Rough figures, taken from calculations and perturbed at random

Within approximate HSE06, In on Hf's site next to N on O's site in monoclinic HfO2 is found to have a binding energy of the pair in charge state +4 of 1.75 eV.
B on the Si sublattice paired with interstitial H at nearest-neighbour distance in 4H-SiC in P63mc was studied in approximate HSE06, where its binding energy (positive if they attract) (B_Si(-1) + H_i(0) → B_Si–H_i(-1)) equals 1.31 eV.
The nearest-neighbour pair of the F_O substitutional defect and a vacancy on the Ge sublattice in rutile GeO2 in P42/mnm was studied in approximate HSE06 (remark: F_O–v_Ge(+2) can rearrange into a lower defect; the host may rearrange around F_O–v_Ge(+2); a lower state of F_O–v_Ge(+2) may be missing; F_O–v_Ge can rearrange into a lower defect; v_Ge(0) can rearrange into a lower defect; the host may rearrange around v_Ge(0); v_Ge can rearrange into a lower defect), where its fixed-charge binding energy for F_O(+1) + v_Ge(0) + h⁺ → F_O–v_Ge(+2) equals 1.57 eV.
Within approximate HSE06, Al on Ti's site next to a vacancy of Sr in tetragonal SrTiO3 (remark: sensitive to the host's soft mode; the perfect host can distort, which the reference lacks; the host may rearrange around Al_Ti–v_Sr(0); the host may rearrange around v_Sr(0)) is found to have a binding energy for Al_Ti(0) + v_Sr(0) → Al_Ti–v_Sr(0) of 0.56 eV.
Within approximate HSE06, a Sb atom occupying a Si site next to a vacancy on the Si site in zinc-blende SiGe (an ordered alloy) (remark: Sb_Si–v_Si(0) can rearrange into a lower defect; Sb_Si–v_Si can rearrange into a lower defect) is found to have a neutral binding energy of 1.07 eV.
Zn occupying one Ga site as a nearest neighbour of Al substituting for Ga in wurtzite GaN in P63mc was studied in approximate HSE06, where its charge-neutral pair binding energy equals -0.03 eV.
The H_i defect and the Sc_Al substitutional defect on neighbouring sites in wurtzite AlN in P63mc was studied in approximate HSE06, where its energy lowering upon pairing, Sc_Al(0) + H_i(+1) → Sc_Al–H_i(+1) equals 0.63 eV.
Within approximate HSE06, substitutional aluminum on the gallium sublattice next to calcium in place of one gallium atom in beta-Ga2O3 in C2/m is found to have a binding energy with pair and constituents neutral of 0.53 eV.
N replacing an O atom beside Mo substituting for In in bixbyite In2O3 was studied in approximate HSE06, where its binding energy in the neutral charge state equals 2.61 eV.
The V_Si defect and the O interstitial on neighbouring sites in diamond cubic Si was studied in approximate HSE06, where its binding energy (positive if they attract) (v_Si(+1) + O_i(0) → v_Si–O_i(+1)) equals 2.22 eV.
Within approximate HSE06, N substituting for O and the Ge_Si substitutional defect side by side in α-quartz SiO2 is found to have a E_B (neutral) of -0.17 eV.
Within approximate HSE06, F on O's site next to P on Si's site in zircon, ZrSiO4 (remark: some electrons of F_O–P_Si(-4) may be the host's own; the host may rearrange around F_O(-1); some electrons of P_Si(-3) may be the host's own) is found to have a Fermi-level-dependent binding energy at the host's own trapped electron's level of 1.79 eV.